Estimates, from a fitted model

For each compound: ML-estimated bandgap [electron-volts]; ML-estimated enthalpy of formation [eV atom⁻¹]; ML-estimated volume per atom [Å³]; ML-estimated thermal conductivity [W m⁻¹ K⁻¹]
Al0.8Ga0.2BiTeCl4 2.02 -1.19 30.9 0.50
Ga0.92Ni0.08Al3Sb4 1.18 -0.24 28.7 11.1
CaLa2O4 5.19 -3.57 15.76 2.35
orthorhombic Sn3S4 (Pnma) 1.07 -0.51 23.9 1.16
NaCe6OsBr12 1.20 -1.89 33.0 0.64
Cs2AgBi0.3In0.7Br6 2.28 -1.35 35.1 0.335
PbAsO2Br 2.97 -1.26 19.36 0.84
CeCuS3 1.23 -1.40 20.4 1.61
Be2.88Cd0.12As2 1.29 -0.28 14.61 9.1
Pnma NdInO2.91S0.09 3.94 -2.82 13.80 3.19
Cs2CoTe2 1.92 -0.85 41.1 0.73
In0.78B0.22N 1.56 -0.21 12.84 14.0
AlB4N5 6.01 -1.33 7.70 36.9
InSnSbTe 0.14 -0.22 29.9 2.52
Cs2SnBr0.47Cl5.53 4.23 -1.78 31.3 0.65
BaY2O4 5.22 -3.68 15.62 2.62
PNdS 1.31 -1.78 21.5 2.46
CdIn4Se7 1.72 -0.64 27.9 1.50
Dy2CuAgSe4 1.74 -1.36 23.8 0.83
Eu2ZnGe1.95Si0.05S6O 2.36 -1.47 22.6 1.36
rhombohedral Ba3TbRhSe6 (R-3c) 1.19 -1.79 27.9 0.64
AsGeKS5 2.45 -0.60 25.5 1.23
CsHf2As3O12 5.23 -2.40 16.01 3.47
Al0.95Ga0.05As0.88Sb0.12 1.87 -0.54 23.4 15.2
Pr3ScSe2O4 3.06 -3.44 18.31 4.49
Hg0.3Zn0.7H10B4S2 4.50 -0.17 11.29 2.18
AgIn5S7.92Se0.08 1.79 -0.68 22.8 2.49
CrBrSe 1.33 -0.86 23.5 3.70
K2Ca(SeO3)2 5.19 -1.89 16.47 1.67
Hg3As2S8 2.22 -0.19 24.0 0.82
hexagonal Zn0.95Ca0.05O (P63mc) 3.30 -1.86 12.26 12.9
LaYSbClO4 2.99 -2.96 16.80 2.00